Output of a DFT surrogate for known or invented materials:

ML-r²SCAN+rVV10 run on Ti-terminated 211 MAX-type Ti2AlC(0001)/Co(0001) interface (remark: this method failed a lab check) finished: work of separation = 5.1 J/m²
ML-r2SCAN run on amorphous Y52Sb48 oxynitride with 11% N (remark: a learned potential made the glass) finished: form. energy = -2.5 eV per atom